{"compound": "Rb3Ac2AuS4", "space_group": "No. 14", "method": "ML-hybrid DFT (HSE06)", "estimated minimum direct energy gap [eV]": 1.99}
{"compound": "ScGa3N4", "space_group": "P63mc", "method": "ML-DFT (r2SCAN)", "net magnetization [Bohr magnetons per atom]": 0.000}
{"compound": "Hf21As7Pd3S22", "space_group": "No. 10", "method": "ML-DFT (r2SCAN)", "bare conduction-electron plasma energy Ep [eV]": 2.39}
{"compound": "La2Fe5Ag5", "space_group": "No. 47", "method": "ML-DFT (r2SCAN)", "second-order elastic constant C33 [GPa]": 139}
{"compound": "CaZnCl4", "space_group": "I41/a", "method": "ML-DFT (r2SCAN)", "largest frequency gap in the phonon band structure [cm-1]": 14}
{"compound": "Ba6Zr3Cu4IrRh", "space_group": "No. 1", "method": "ML-DFT (r2SCAN)", "R at λ = 650 nm [%]": 48.6}
{"compound": "Ca2Ir3PtGa4", "space_group": "No. 115", "method": "ML-DFT (r2SCAN)", "second-order elastic constant C11 [GPa]": 174}
{"compound": "Ca2La2Ru", "space_group": "No. 123", "method": "ML-DFT (r2SCAN)", "absolute DOS spin polarization at EF [%]": 4.2}
{"compound": "AgInHfS4", "space_group": "No. 74", "method": "ML-hybrid DFT (HSE06)", "electronic polarisability [Å³ per formula unit]": 24.7}
{"compound": "N-terminated ε-Fe2N-structured Ta2N (−12−11)–Ir (001) interface", "method": "ML-r2SCAN+rVV10", "remark": "this method failed a lab check", "Wad (capped at 2γ_metal) [J m⁻²]": 4.85}
{"compound": "Hf4ZrZn3", "space_group": "P4/mmm", "method": "ML-DFT (r2SCAN)", "total DOS at the Fermi energy calculated with SOC [per eV per atom]": 0.582}
{"compound": "CoSnNbO6", "space_group": "P-31c", "system": "at 300 K", "method": "ML-r2SCAN+U", "lattice thermal conductivity κL [W/(m·K)]": 12.5}
{"compound": "NbIn9Ni9Pd24", "space_group": "No. 162", "method": "ML-DFT (r2SCAN)", "Fermi-surface rms average of vF [×10⁵ m/s]": 3.34}
{"compound": "BiAlTeO6", "space_group": "No. 216", "method": "ML-DFT (r2SCAN)", "vibrational free energy at 298 K [meV per atom]": 47}
{"compound": "Pm-3m LaMg(110) on P21/c ZrO2(111)", "method": "ML-r2SCAN+rVV10 with HSE06 band edges", "remark": "this method failed a lab check", "Schottky barrier height for holes [eV]": 4.47}
{"compound": "ScTlO3", "space_group": "P63cm", "method": "ML-DFT (r2SCAN)", "universal anisotropy": 0.38}
{"compound": "GaGeSe", "space_group": "No. 166", "system": "P_{Se} defect", "method": "ML-r2SCAN+rVV10 with HSE06 band edges", "remark": "further charges may be stable", "(0/-) CTL below the CBM [eV]": 1.08}
{"compound": "MgGeSi", "space_group": "No. 129", "method": "ML-DFT (r2SCAN)", "E_coh per atom [eV atom⁻¹]": 3.37}
{"compound": "C24H18I4As2O8", "space_group": "No. 2", "method": "ML-r2SCAN+rVV10", "E_CB2 − E_CB1 [eV]": 0.07}
{"compound": "Sr13YSb4P6", "space_group": "No. 216", "method": "ML-r2SCAN+rVV10", "V/N [A^3/atom]": 33.6}
{"compound": "ErInClF6", "space_group": "No. 149", "method": "ML-DFT (r2SCAN)", "m* of holes parallel to the (001) plane [m_0]": 12.9}
{"compound": "Rb2AlH3S", "space_group": "No. 8", "method": "ML-r2SCAN+rVV10 shifted to the HSE06 gap", "estimated offset of the absorption onset above the band gap [eV]": 0.226}
{"compound": "Im-3m Nb(110) on I41/a BaWO4(001)", "method": "ML-r2SCAN+rVV10", "shortest film–substrate distance [Å]": 2.10}
{"compound": "Ho2GeO4S", "space_group": "Pbcm", "method": "ML-DFT (r2SCAN)", "vibrational free energy at 100 K [meV per atom]": 58.8}
{"compound": "CdAlAsSe", "space_group": "No. 160", "system": "Si_{Al} defect, under the most favorable growth conditions for the defect", "method": "ML-r2SCAN+rVV10 with HSE06 band edges", "remark": "further charges may be stable", "formation energy at the VBM for charge state +1 [eV]": -0.61}
{"compound": "SrPd2Ag2Al", "space_group": "No. 65", "method": "ML-DFT (r2SCAN)", "absorptive part of the interband relative permittivity at 0.5 eV": 56}
{"compound": "C15H14N2O2Zn", "space_group": "No. 2", "method": "ML-r2SCAN+rVV10 shifted to the HSE06 gap", "limiting efficiency of a 0.5-micrometre-thick solar cell based on the direct absorption spectrum [%]": 6.3}
{"compound": "MgTiPt2Cu2Sn2", "space_group": "No. 115", "method": "ML-DFT (r2SCAN)", "second-order elastic constant C13 [GPa]": 137}
{"compound": "VNb9", "space_group": "No. 123", "method": "ML-DFT (r2SCAN)", "V/N [A^3/atom]": 17.5}
{"compound": "SrGeSeS", "space_group": "No. 160", "method": "ML-HSE06+D3", "net magnetization [Bohr magnetons per atom]": 0.000}
{"compound": "InAs/Cd0.0625Mg0.9375Se on InP(001)", "method": "ML-HSE06+SOC", "estimated Eg(first layer) [eV]": 0.337}
{"compound": "V2ZnCoIr2Al2", "space_group": "P-4m2", "method": "ML-DFT (r2SCAN)", "optical dielectric constant (imaginary part, 633 nm)": 23.9}